# Neural-network predictions for real and hypothetical materials

- titanium dioxide (TiO2) (space group Pbca, no. 61), Sc on the Ti site, growth conditions giving the lowest defect formation energy: ML-r2SCAN with HSE06 band edges (remark: further charges may be stable) formation energy with the Fermi level at midgap 0.61 eV
- Pb2NbO8P2Cl (space group P21, no. 4), Cl vacancy, growth conditions giving the lowest defect formation energy: ML-r2SCAN with HSE06 band edges (remark: further charges may be stable) formation energy with the Fermi level at midgap 0.14 eV
- MgBaO2 (space group P4/nmm, no. 129), F interstitial defect: an ML model of the study of a defect (r2SCAN, against HSE06's band edges) (remark: further charges may be stable) E_form (mid-gap Fermi level, growth conditions favoring the defect) 1.21 eV
- barium titanate (BaTiO3) (space group Amm2, no. 38), Au interstitial defect: an ML model of the study of a defect (r2SCAN, against HSE06's band edges) (remark: further charges may be stable) E_form (mid-gap Fermi level, growth conditions favoring the defect) 6.14 eV
- MoTmO4Br (space group P-1, no. 2), Au on the Mo site, growth conditions giving the lowest defect formation energy: ML-r2SCAN with HSE06 band edges (remark: further charges may be stable) formation energy with the Fermi level at midgap 5.75 eV
- YMo2SbO9 (space group C2/c), Co on Y's site, in the growth that favours it most: ML-r2SCAN with HSE06 band edges (remark: further charges may be stable) formation energy with the Fermi level at midgap 1.33 eV
- BeAg2GeSe4 (space group I-4, no. 82), N on the Se site, growth conditions giving the lowest defect formation energy: ML-r2SCAN with HSE06 band edges (remark: further charges may be stable) formation energy with the Fermi level at midgap 2.35 eV
- LiMgAs (space group I-4m2), Li on As's site, in the growth that favours it most: ML-r2SCAN+rVV10 with HSE06 band edges (remark: further charges may be stable) formation energy with the Fermi level at midgap 1.90 eV
- TiSc2Na2Se6 (space group C2/m, no. 12), Pd on the Se site, growth conditions giving the lowest defect formation energy: ML-r2SCAN with HSE06 band edges (remark: further charges may be stable) formation energy with the Fermi level at midgap 1.61 eV
- ordered CuGe0.5Sn0.5SeS (space group C2, no. 5), S-on-Se antisite, growth conditions giving the lowest defect formation energy: ML-r2SCAN with HSE06 band edges (remark: further charges may be stable) formation energy with the Fermi level at midgap -0.01 eV
- SnAg2TeS2 (space group Imm2, no. 44), Tb on the Ag site, growth conditions giving the lowest defect formation energy: ML-r2SCAN+rVV10 with HSE06 band edges (remark: further charges may be stable) formation energy with the Fermi level at midgap 1.71 eV
- PtSe (space group P42/mmc, no. 131), Br on the Se site, growth conditions giving the lowest defect formation energy: ML-r2SCAN with HSE06 band edges (remark: further charges may be stable) formation energy with the Fermi level at midgap 1.41 eV